Neural-network predictions for real and hypothetical materials.

Cu9Al8MnBa12 in No. 123 by ML-DFT-r2SCAN => Poisson ratio (ν) 0.265
HoCaS in Pnma by ML-DFT-r2SCAN => Poisson ratio (ν) 0.254
Mg2Ga3 in No. 123 by ML-DFT-r2SCAN => Poisson ratio (ν) 0.362
Ni9Zr2Ge3Te4S15 in No. 2 by ML-r2SCAN+rVV10 => Poisson ratio (ν) 0.263
AlRh2Zn5 in No. 139 by ML-DFT-r2SCAN => Poisson ratio (ν) 0.328
CoScGe in No. 129 by ML-DFT-r2SCAN => Poisson ratio (ν) 0.246
Mn3Pd2Ti3 in No. 71 by ML-DFT-r2SCAN => Poisson ratio (ν) 0.283
Tl2Y2US6 in C2/m by ML-r2SCAN+rVV10 => Poisson ratio (ν) 0.275
RhSn4Fe2VAl4 in No. 7 by ML-DFT-r2SCAN => Poisson ratio (ν) 0.246
InPt3Mn2 in No. 123 by ML-DFT-r2SCAN => Poisson ratio (ν) 0.316
NbGeYZn in F-43m by ML-DFT-r2SCAN => Poisson ratio (ν) 0.313
InSeF in No. 194 by ML-DFT-r2SCAN => Poisson ratio (ν) 0.319
Pd2Si (dipalladium silicide) in No. 58 by ML-DFT-r2SCAN => Poisson ratio (ν) 0.369
InLiSr6 in No. 123 by ML-DFT-r2SCAN => Poisson ratio (ν) 0.248
V4NiTe8 in No. 11 by ML-DFT-r2SCAN => Poisson ratio (ν) 0.251
Yb2Rh3Mn in R-3m by ML-DFT-r2SCAN => Poisson ratio (ν) 0.325